Surrogate-model predictions for possibly hypothetical materials.

Compound  Space group  Method  rms electron group velocity at E_F [×10⁵ m/s]
CaLaY₂Sb₄  P2/m, monoclinic  ML-r²SCAN+rVV10  4.8
V₆Ga₂C  P2₁/c, monoclinic  ML-r2SCAN  1.7
Hf₄Ti₂O  C2/m, monoclinic  ML-r2SCAN  2.9
Ag₅TeO₄  P1̄, triclinic  ML-r2SCAN  5.8
Ba₄₅Al₉In₆N₁₀  P2₁/m, monoclinic  ML-r2SCAN  1.7
CaY3Se4O10  I-42m  ML-r2SCAN  4.8
Ca4Ti2Co3Cu3Ni6  R3m  ML-r2SCAN  2.5
Pt2GaIn3  Pmc21  ML-r2SCAN  8
Rh4Y2Pt3  Pm-3m  ML-r2SCAN  4.7
Sc2Be9Co2GeB  C2/m  ML-r2SCAN  3.7
Mn2TaS6  C2/m  ML-r²SCAN+rVV10  3.3
YHfGe  P63/mmc  ML-r2SCAN  3.7